Estimated by a model fitted to DFT

monoclinic HfO2 [P21/c], Br on O's site next to S on O's site by surrogate HSE06 hybrid DFT -> binding energy E_b (energy cost of separating the pair) for neutral pair from neutral constituents 0.59 eV
3C-SiC [F-43m], complex formed by substitutional Mg on the C site and substitutional Ge on the C site by ML-predicted HSE06 hybrid DFT -> binding energy E_b (energy cost of separating the pair) for (Ge_{C}–Mg_{C})^{2+} formed from Ge_{C}^{0} + Mg_{C}^{2+} 0.61 eV